According to ML-r²SCAN, Zr₄Ti₃GeO₁₆ (space group No. 13) has an ε(0) of 30.7.
According to ML-r²SCAN+U+rVV10 and HSE06, Fe(PF3)2(PF6)2 (space group P21/c) has an ε(0) of 4.12.
According to ML-r²SCAN0, Ba₃₅MgO₃₆ (space group No. 156) has an ε(0) of 22.9.
At the ML-r²SCAN level, Al₃TaN₄ (space group No. 186) shows an ε(0) of 12.9.
At the ML-r²SCAN level, RbBiO₃ (space group No. 148) shows an ε(0) of 9.2.
At the ML-HSE06 level, Ag₂SrSiO₄ (space group No. 7) shows an ε(0) of 11.0.
According to ML-r²SCAN+U and HSE06, Ba2VGe2O8 (space group P4bm) has an ε(0) of 11.9.
According to ML-r²SCAN+rVV10, Pb₃Sb₂Te₆ (space group No. 12) has an ε(0) of 204.